1. Y6AgTe3Se2 (Pmma): ML-r2SCAN+rVV10 hyperbolic window width 0.000 eV
2. Ba5In6Ir3Pd4 (P4/nmm, no. 129): ML-r²SCAN R at λ = 633 nm 52.8 %